Surrogate-model predictions

La(001) on SrO-ended SrTiO3(001) (cubic perovskite structure) was studied in ML-estimated r2SCAN+rVV10 (remark: this method failed a lab check: a work of adhesion's change between two substrates), where its work of separation equals 1.1 J/m².
the TaSi2(10-11)/SnO2(100) interface was studied in ML-estimated r2SCAN+rVV10 (remark: this method failed a lab check: work of separation), where its work of separation equals 2.4 J/m².
the ZrMo2(111)/SnSe(100) (Pnma) interface was studied in ML-estimated r2SCAN+rVV10 (remark: this method failed a lab check: work of separation), where its work of separation equals 3 J/m².
La(111)/Sr-terminated SrHfO3(010) was studied in ML-estimated r2SCAN+rVV10 (remark: this method failed a lab check: a work of adhesion's change between two substrates), where its work of separation equals 1.3 J/m².
Within ML-estimated r2SCAN+rVV10, the RuAl2(001)/RbTbS2(10-14) interface is found to have a work of separation of 1 J/m².
Within ML-estimated r2SCAN+rVV10, P-6m2 MoC(11-20) on Pm-3m SrZrO3(100) (remark: this method failed a lab check: work of separation) is found to have a work of separation of 1.8 J/m².
the Nb3B2(100)/NiB(111) interface was studied in ML-estimated r2SCAN+rVV10, where its work of separation equals 4.3 J/m².
the NiSb2(101)/NbRuSb(100) interface was studied in ML-estimated r2SCAN+rVV10 (remark: this method failed a lab check: work of separation), where its work of separation equals 2.2 J/m².
Within ML-estimated r2SCAN+rVV10, the HfTe2(0001)/Th3N4(0001) interface (remark: this method failed a lab check: work of separation) is found to have a work of separation of 0.6 J/m².
the Co2AlSi2(0001)/Co2MnSi(111) interface was studied in ML-estimated r2SCAN+rVV10, where its work of separation equals 5.5 J/m².
Within ML-estimated r2SCAN+rVV10, the In(001)/Nb5B6(010) interface is found to have a work of separation of 3.4 J/m².
Within ML-estimated r2SCAN+rVV10, the Nb3Te(111)/FeP2(010) interface (remark: this method failed a lab check: work of separation) is found to have a work of separation of 3.2 J/m².
Within ML-estimated r2SCAN+rVV10, Pm-3m LaPb3(100) on I4/mmm Na2HgO2(001) (remark: this method failed a lab check: work of separation) is found to have a work of separation of 1.2 J/m².
Within ML-estimated r2SCAN+rVV10, the YZn(111)/Y5Si3(0001) interface is found to have a work of separation of 2.6 J/m².
the Mo2B(101)/BaCu2O2(001) interface was studied in ML-estimated r2SCAN+rVV10 (remark: this method failed a lab check: work of separation), where its work of separation equals 2.4 J/m².
the PtSn(10-11)/CoPt(101) interface was studied in ML-estimated r2SCAN+rVV10, where its work of separation equals 2.8 J/m².
Within ML-estimated r2SCAN+rVV10, the LiGa(111)/TaB2(10-12) interface is found to have a work of separation of 2.3 J/m².
P6/mmm NdGa2(10-12) on Fm-3m ScSe(100) was studied in ML-estimated r2SCAN+rVV10, where its work of separation equals 1.3 J/m².
Within ML-estimated r2SCAN+rVV10, the YCo5(10-10)/TbHg(110) interface is found to have a work of separation of 3.3 J/m².
Within ML-estimated r2SCAN+rVV10, Im-3m V(111) on Fm-3m Rb2SnCl6(111) (remark: this method failed a lab check: work of separation) is found to have a work of separation of 2.1 J/m².
Within ML-estimated r2SCAN+rVV10, the PdAs2(110)/Ta2B(001) interface is found to have a work of separation of 3.4 J/m².
Within ML-estimated r2SCAN+rVV10, the LiGa(100)/TiO2(101) (P4_2/mnm) interface (remark: this method failed a lab check: work of separation) is found to have a work of separation of 1.5 J/m².
Within ML-estimated r2SCAN+rVV10, P4/mmm PdHg(111) on Cmcm NiB(010) is found to have a work of separation of 2.6 J/m².
Within ML-estimated r2SCAN+rVV10, R-3m NaHoS2(10-14) on Pm-3m BaSnO3(110) is found to have a work of separation of 0.9 J/m².
Within ML-estimated r2SCAN+rVV10, the BaAg5(0001)/WSe2(0001) interface (remark: this method failed a lab check: work of separation) is found to have a work of separation of 0.8 J/m².
P63/mmc NbSe2(0001) on P4/mmm NbIr(101) was studied in ML-estimated r2SCAN+rVV10, where its work of separation equals 2.2 J/m².
Within ML-estimated r2SCAN+rVV10, P63/mmc Ti3AlC2(0001) on Pm-3m ZrRh3(100) is found to have a work of separation of 5.6 J/m².
the LaCuOS(102)/ZnSe(100) interface was studied in ML-estimated r2SCAN+rVV10, where its work of separation equals 0.9 J/m².
the ZnGa2Se4(001)/KF(100) interface was studied in ML-estimated r2SCAN+rVV10, where its work of separation equals 0.6 J/m².
Pt(001) on Ga2O3(100) (β-gallia structure) was studied in ML-estimated r2SCAN+rVV10 (remark: this method failed a lab check: a work of adhesion's change between two substrates), where its work of separation equals 0.9 J/m².
the LuMg(110)/Cs(110) interface was studied in ML-estimated r2SCAN+rVV10, where its work of separation equals 0.5 J/m².
the NaI(110)/Cu2HgSiTe4(103) interface was studied in ML-estimated r2SCAN+rVV10, where its work of separation equals 0.3 J/m².